Estimates for ideal, clean interfaces

triclinic Nb₂Se₉ (001) deposited on monoclinic Ga₂O₃ (100) was studied in ML-predicted r2SCAN+rVV10, where its ideal work of separation (W_sep) equals 0.21 J/m2.